ML-r2SCAN+U+rVV10 gives the (0001) surface plane of Tl2PbMnBr6 (thallium lead manganese bromide) [R-3, No. 148] a surface energy of 0.22 J/m².